Predictions of a model fitted to DFT for possibly hypothetical materials:

ML-DFT-r2SCAN gives rhombohedral ZrLa2BaO6 [R3, No. 146] a largest clamped film e31f of 0.52 C/m².